A fitted model's guesses for known or invented materials (not simulated directly)

[ML-r²SCAN] In3Pt4Sr2 in #64: predicted band gap with spin-orbit coupling = 0.0 eV
[ML-r²SCAN] NbW2Ir3 in P4/mmm: predicted band gap with spin-orbit coupling = 0.0 eV
[ML-HSE] Ag2La2O2STe in #8: predicted band gap with spin-orbit coupling = 1.8 eV
[ML-r²SCAN] BaAgIn2Sn in Imm2: predicted band gap with spin-orbit coupling = 0.0 eV